Approximate values from a learned model for known or invented materials (not calculations)

| Compound | Space group | Case | Method | Result |
|---|---|---|---|---|
| Y3SrAlTe7 | P63 | at 300 K | ML-r2SCAN | 90% thermal conductivity accumulation frequency 76 cm⁻¹ |
| Na₃Ac₃IrO₈ | R3̄m | - | ML-r2SCAN | E(VB) − E(VB−1) in the spin channel of the valence-band maximum 0.056 eV |